Q: What does ML-r2SCAN+rVV10 with HSE06 band edges give for Ir(110)/h-BN monolayer (remark: this method failed a lab check)?
A: The n-type SBH is 2.4 eV.

Task: estimate the ML-DD-RSH-CAM with spin-orbit coupling result for Cs3RbSi2Te2Se2S2 [P-1].
Answer: estimated VBM–CBM gap 4.0 eV

Q: What does ML-r2SCAN give for amorphous Mg52Ge48 oxide (remark: a learned potential made the glass)?
A: The formation energy per atom (ΔE_f) is -2.5 eV per atom.

Q: What does ML-r2SCAN give for BaCa4Ge2N6 [C2/m]?
A: The bulk modulus K is 89 GPa.

Task: estimate the ML-DD-RSH-CAM result for Mg on Rb's site in RbLiMgP2S6 [Pna21] (remark: further charges may be stable).
Answer: (+/0) donor level above the valence band 3.3 eV

Q: What does ML-HSE06 give for ZnCoTa2O7 [P-1]?
A: The high-frequency dielectric constant is 4.5.

Q: What does ML-HSE06 on a learned potential's paths give for vacancy-mediated Li self-diffusion in Li2BaTe2 [P-3m1] (ion charge: 2, path: the easiest)?
A: The E_m is 0.7 eV.

Task: estimate the ML-r2SCAN+U result for neutral V(Gd) in GdNiO2 [P4/mmm] (Gd-rich).
Answer: defect formation energy 5.6 eV

Task: estimate the ML model of the study of adsorption in HSE06 (starting from r2SCAN's structures) result for a Sr2MgN2(0 0 1) slab [I4/mmm].
Answer: energy of hydrogen adsorption with the Heyd–Scuseria–Ernzerhof (HSE06) functional -0.6 eV

Task: estimate the ML-r2SCAN with HSE06 band edges result for S(O) in beta-zinc oxalate (remark: further charges may be stable).
Answer: (+/0) donor level above the valence band 1.0 eV

Task: estimate the ML-HSE06 result for USn2Se4 [Pbam].
Answer: estimated VBM–CBM gap 1.3 eV

Task: estimate the ML-r2SCAN+rVV10 result for Ta4B2As [Pbam].
Answer: estimated VBM–CBM gap 0.0 eV

Task: estimate the ML-r2SCAN result for SrTa4O8 [Pmm2].
Answer: bulk modulus K 195 GPa

Task: estimate the ML-r2SCAN+rVV10 result for Mo(110)/BiOCl monolayer.
Answer: rigid work of separation 0.9 J m⁻²

Task: estimate the ML-PBEsol+U result for BaSrMg4Sb4 [P2_1/c].
Answer: high-frequency dielectric constant 10

Task: estimate the ML-r2SCAN+rVV10 result for In5Bi3 [Cmmm].
Answer: elastic shear modulus 7 GPa

Task: estimate the ML-r2SCAN+rVV10 with HSE06 band edges result for the YScO3(100)/AgAlS2(110) interface.
Answer: valence band offset ΔE_v (positive if lower in AgAlS2) -1.7 eV

Task: estimate the ML-r2SCAN result for dilute-limit Mn incorporation in niobium (Nb).
Answer: solution energy relative to the elemental solute 0.2 eV

Task: estimate the ML-HSE06 result for a-Si0.86Al0.08Sc0.06O1.93 (remark: a learned potential made the glass).
Answer: estimated bandgap with tail states 6.1 eV

Q: What does ML-HSE06 with spin–orbit coupling give for In0.8125Al0.1875As0.375P0.625/In0.5Al0.5As on InP(001) (remark: this method failed a lab check)?
A: The valence band offset ΔE_v (positive if lower in In0.5Al0.5As) is -0.1 eV.

Q: What does ML-r2SCAN+rVV10 give for a-Sn0.63Si0.24Hf0.13O2 (remark: a learned potential made the glass)?
A: The density (d) is 5.9 g/cm^3.

Q: What does ML-r2SCAN give for B in Rh at 550 K?
A: The Gibbs free energy of grain boundary segregation is -1.2 eV.

Task: estimate the ML-r2SCAN+rVV10 with HSE06 band edges result for the CrB(010)/Rb2PbCl6(111) contact (remark: this method failed a lab check).
Answer: n-type SBH -0.4 eV

Task: estimate the ML-r2SCAN result for a ZrFe3Al2(0001) slab [P6_3/mmc].
Answer: E_ads(O) from r2SCAN -2.3 eV

Task: estimate the ML-r2SCAN+U+rVV10 result for CsCe2FeBr9 [P2_1/c].
Answer: hole effective mass m_p* 45 m_e

Q: What does ML-HSE06 give for RaBr2 [P63/mmc]?
A: The estimated VBM–CBM gap is 5.0 eV.

Q: What does ML-r2SCAN give for a BaLaMg2Rh(2 1 0) slab [P4/mmm]?
A: The workfunction is 2.8 eV.

Q: What does ML-r2SCAN give for YCo2CP [Cmcm]?
A: The E_form is -0.7 eV per atom.

Q: What does ML-r2SCAN+rVV10 with HSE06 band edges give for VTe2/MoSSe monolayer (Se side down) (remark: this method failed a lab check)?
A: The n-type SBH is 1.2 eV.

Task: estimate the ML-r2SCAN result for a KNaSmTaO5(0 0 1) slab [P4/nmm] (remark: 4f levels left out).
Answer: ionisation energy 4.4 eV

Q: What does ML-r2SCAN+rVV10 give for Mo2SeO3 [P3m1]?
A: The α_V/3 at 300 K is 6 10⁻⁶/K.

Task: estimate the ML-r2SCAN+rVV10 result for a-Al0.49N0.51 (ρ = 1.812 g/cm³) (remark: a learned potential made the glass).
Answer: formation energy per atom (E_form) -1.2 eV per atom